Source of all values: a machine-learned model estimating the named method's output, not calculations or measurements. Some random noise has been added.

Note that the estimated r2SCAN+rVV10 separation energy per unit area (after relaxation, impurity kept on the side that minimizes the energy) for a film of Ag(111) on Mo-terminated Mo2B(001) with 6.5e14 atoms/cm² of Mg at the interface (remark: this method has passed no lab check, and failed one on pairs that react) is 2.6 J m⁻².
The table lists the estimated r2SCAN work of separation after relaxation for Cu(111) on MoSi-terminated Mo3Si(001) with N at a coverage of 3/4 ML trapped beneath the film (remark: not checked against measurements) as about 1.6 J m⁻².
In this work, the relaxed work of separation for the Mg(0001)/V-terminated V3Si(001) junction incorporating O at a dose of 3.7e14 cm^-2 (remark: this method has passed no lab check, and failed one on pairs that react) at the estimated r2SCAN+rVV10 level is 1.47 J m⁻².
The value we adopt for the estimated r2SCAN+rVV10 work of separation after relaxation of the Cu(001)/MgF2(110) junction incorporating S impurities at 5.1e14 cm⁻² (remark: this method failed a lab check: a work of adhesion's change between two substrates) is 0.3 J m⁻².
Estimated r2SCAN predicts the relaxed work of separation (cost per unit area of detaching the film, with the impurity on the more favourable face) for TiAl(101) deposited over an amount of O equivalent to 0.79 ML on Al-terminated V2AlC(0001) (remark: not checked against measurements) to be 0.7 J m⁻².
According to estimated r2SCAN, the relaxed film-substrate work of separation for Mo(110) on TaN-terminated Ta2N(10-11) with 14.1 B atoms per square nanometre between them (remark: not checked against measurements) equals about 3.3 J m⁻².
System: the Rh(111)/LaAlO3(10-14) boundary decorated with 6.6e14 atoms/cm² of Mg (remark: this method failed a lab check: a work of adhesion's change between two substrates); functional: estimated r2SCAN+rVV10; relaxed film-substrate work of separation: 1.44 J m⁻².
This section concerns Ta(110) on tetragonal zirconia-structured ZrO2(001) with a sheet density of 7.7e14 O atoms per cm² trapped beneath the film (remark: not checked against measurements), whose interfacial work of separation (both surfaces relaxed, impurity retained by the one that binds it more strongly) in estimated r2SCAN is 1.27 J m⁻².
In the case of an overlayer of Pd(111) on RuO2(110) with Si at 0.58 monolayer coverage at the buried interface (remark: not checked against measurements), the relaxed separation work (lower of the values for leaving the impurity on the film or on the substrate) from estimated r2SCAN is about 2.7 J m⁻².
If you need the work of separation for the Cu(001)/SnO(001) interface after the addition of 12.2 N atoms per square nanometre (remark: this method failed a lab check: a work of adhesion's change between two substrates), estimated r2SCAN+rVV10 gives 0.48 J m⁻².
